Estimated by a model fitted to DFT

ML-estimated r2SCAN+rVV10 run on cubic Li₂S (110)/cubic NaCl (100) interface finished: W_sep = 0.47 J m⁻²
ML-estimated r2SCAN+rVV10 run on face-centered cubic Al (110)/tetragonal CsAgO (110) interface (remark: this method failed a lab check: work of separation) finished: W_sep = 0.78 J m⁻²